Output of a DFT surrogate for materials that may not exist (not first-principles results):

- SeSiY2 [Fmmm, orthorhombic]: ML-DFT-r2SCAN plasma energy 1.97 eV
- NaB(OH)4 [P212121]: ML-DFT-r2SCAN K0 41.8 GPa
- In0.4375Ga0.5625As/GaP on GaAs(110): ML-HSE06+SOC (remark: this method failed a lab check) band offset CBM(GaP) − CBM(In0.4375Ga0.5625As) 0.40 eV
- film of MgAu (111) on AlAs (110): ML-r2SCAN+rVV10 (remark: this method failed a lab check) work per unit area to separate the interface into two free surfaces 1.22 J m-2
- AlSc3W4(001) surface [Immm, orthorhombic]: ML-DFT-r2SCAN work function 3.16 eV
- B4Re3(10-10) surface [P63/mmc, hexagonal]: ML-DFT-PBEsol work function 5.00 eV
- a-Ta0.68Ba0.18Al0.14O2.09: ML-r2SCAN+rVV10 (remark: a learned potential made the glass) ΔEf -3.14 eV per atom
- SrCdO2 [P-6m2]: ML-DFT-r2SCAN high-frequency dielectric constant 4.14
- C32H32Br2Zn4Pd [P-1]: ML-r2SCAN+rVV10 E_f -0.05 eV per atom
- Ag2Lu2O7U [Pccn, orthorhombic]: ML-DFT-r2SCAN modulus of rigidity (G) 39.7 GPa
- Cs2PaSe4Sr [P2/m, monoclinic]: ML-DFT-r2SCAN r2SCAN electronic dielectric constant 4.74
- FeNi3B4 [Pm]: ML-DFT-r2SCAN modulus of rigidity (G) 131 GPa
- P [I4/mmm, tetragonal], dilute Cu dopant: ML-DFT-r2SCAN impurity solution energy relative to its pure element 0.36 eV
- MnPdPtSn [P42/mmc], (112) surface: ML-DFT-r2SCAN DFT-r2SCAN adsorption energy of atomic oxygen 0.39 eV
- amorphous Mg61Zr39 oxide: ML-DFT-r2SCAN (remark: a learned potential made the glass) total dielectric constant (electronic + ionic) 16.5
- Au2Ti(116) surface [I41/amd, tetragonal]: ML-DFT-r2SCAN surface energy σ 1.45 J m-2
- SnY3 [Pm-3m, cubic]: ML-DFT-r2SCAN ρ(300 K) 59 μΩ·cm
- CaAl2F8 [C2/c]: ML-DFT-r2SCAN conduction-band effective mass 0.60 m_e
- AgBiMnS6Te(011) surface [P21, monoclinic]: ML-DFT-r2SCAN surface energy σ 0.26 J m-2
- AgGa4 [Ccce]: ML-DFT-r2SCAN E_f 0.10 eV per atom
- Al4Li8Mn8Ni3O32Si [P-1, triclinic]: ML-r2SCAN+U E_f -2.27 eV per atom
- InMo8PSn5Ta6 [Imm2, orthorhombic]: ML-DFT-HSE06 estimated electronic band gap 0.00 eV
- amorphous Mg49Sb24Al15Ta12 oxide: ML-DFT-HSE06 (remark: a learned potential made the glass) estimated gap with tail states 4.48 eV
- CdK6O4 [P63mc, hexagonal]: ML-r2SCAN+rVV10 estimated electronic band gap 2.03 eV